Estimates, from a fitted model

# ML-estimated band gap [eV]; ML-estimated Young's modulus [GPa]; ML-estimated linear thermal expansivity [ppm/K]; ML-estimated energy of formation [eV/atom]; ML-estimated heat conductivity [W/(cm K)]
Zn0.52Hg0.48Se | 0.82 56 5.6 -0.53 0.0118
GaNaS2 | 3.55 39.3 16.4 -1.18 0.0350
BaNbO11TaV2 [R-3m] | 2.33 96 4.2 -2.84 0.0235
Cd0.72Zn0.28S | 2.66 57 5.1 -0.84 0.057
Mg3Cu2Cl2O4 [I4/mmm] | 1.72 103 15.2 -2.01 0.051
Hg0.1Ca0.9O | 4.68 164 13.4 -3.01 0.0493
In0.72Ga0.3As0.28P0.7 | 1.46 91 5.9 -0.38 0.079
P0.59Sb0.41 | 0.60 62 10.5 -0.03 0.053